Estimates, from a fitted model

Table. ML-estimated volume per atom [Å³ per atom].
Ca0.6Sm1.4CoO4 | 12.19
LiAg$_3$S$_2$ [Fd$\bar{3}$m] | 18.67
FeH$_8$C$_5$NO | 9.53
TaAg$_3$Bi$_2$S$_7$ | 22.0
Al$_3$Te$_2$As$_2$O | 24.5
BaLaZnCrO$_5$ | 13.34
Zn$_{0.8}$Ca$_{2.2}$Tl$_2$O$_6$ | 13.62
SrZnPbO$_4$ | 13.85